Rb2Cd2Si2O7 in P-31m by ML-HSE06 => optical permittivity ε_opt 3.08
Rb3TmP2O8 in P-3m1 by ML-r²SCAN => optical permittivity ε_opt 2.70